{"compound": "bcc Na(100)/monoclinic LaNbO4(010) contact", "method": "ML-r2SCAN+rVV10 with HSE06 band edges", "remark": "this method failed a lab check", "n-type SBH [eV]": 0.3}
{"compound": "hexagonal TaSi2(10-10)/cubic NaCl(100) contact, fit 2", "method": "ML-r2SCAN+rVV10 with HSE06 band edges", "remark": "this method failed a lab check", "n-type SBH [eV]": 1.8}
{"compound": "P63/mmc Os(10-10) on I-42d AgGaTe2(101), fit 2", "method": "ML-r2SCAN+rVV10 with HSE06 band edges", "remark": "this method failed a lab check", "n-type SBH [eV]": 0.7}
{"compound": "tetragonal Mn3Ga(001)/zircon-type ZrSiO4(110) contact", "method": "ML-r2SCAN+rVV10 with HSE06 band edges", "remark": "this method failed a lab check", "n-type SBH [eV]": 1.6}